Approximate values from a learned model for known or invented materials.

With ML-r2SCAN+U+rVV10, we obtain for Mn2VCl6 (manganese vanadium chloride) [#12] a hole mass of 10 m_e.